Rough figures, taken from calculations and perturbed at random

When a complex of an oxygen dopant on a carbon site and a nitrogen dopant on a carbon site in 4H-silicon carbide [P63mc] is calculated with approximate HSE06, the (3+/2+) thermodynamic transition level above the valence band edge is 1.33 eV.
When Si on Hf's site next to a vacancy of O in HfO2 [Pca21] is calculated with approximate HSE06, the (2−/3−) thermodynamic transition level above the valence band edge is 4.64 eV.
We ran approximate HSE06 on a germanium dopant on an aluminum site in alpha-alumina [R-3c] and found that its (+/−) thermodynamic transition level above the valence band edge is 5.37 eV.
When a lithium dopant on a gallium site in beta-gallium oxide [C2/m] is calculated with approximate HSE06, the (+/0) thermodynamic transition level above the valence band edge is 1.23 eV.
When Li on Al's site next to Sc on Al's site in wurtzite AlN [P63mc] is calculated with approximate HSE06, the (0/−) thermodynamic transition level above the valence band edge is 0.83 eV.
When a complex of an yttrium dopant on a zirconium site and a chlorine dopant on an oxygen site in monoclinic zirconia is calculated with approximate HSE06 (remark: the host may rearrange around Cl_O–Y_Zr(+2)), the (4+/2+) thermodynamic transition level above the valence band edge is 0.38 eV.
We ran approximate HSE06 on a complex of hydrogen at an interstitial site and silicon on the nitrogen site in beta-silicon nitride [P63/m] and found that its (2+/0) thermodynamic transition level above the valence band edge is 2.08 eV.